These calculated values have been blurred a little, so none is exact.

According to approximate dielectric-dependent hybrid with spin–orbit coupling, the electron barrier from the first layer into the second for the Ca0.5Pb0.5SnO3/KNb0.25Sb0.75O3 interface on PrScO3(001) (remark: this method failed a lab check: barrier for electrons) equals -1.38 eV.
Q: What is the approximate r2SCAN+rVV10 with HSE06 band edges valence offset (film less substrate) for trigonal AgScSe2(0001) covered by cubic AlAs(111)A? A: about 0.17 eV.
The short answer is that the approximate HSE06 binding energy (positive if they attract) (Si_Ga(+1) + Si_Ga(+1) → Si_Ga–Si_Ga(+2)) for the Si_Ga–Si_Ga complex in zinc-blende gallium(III) arsenide (F-43m) is about 0.09 eV.
Question: For the Zr_Hf–H_i complex in polar orthorhombic hafnium dioxide (Pca21), what is the binding energy (positive if they attract) (between neutral defects) in approximate HSE06? Answer: -0.08 eV.
